Values estimated by a neural network for real and hypothetical materials (not first-principles results):

formula  symmetry  functional  elastic constant C12 [GPa]
V4GeC2  Cmcm  ML-r2SCAN  176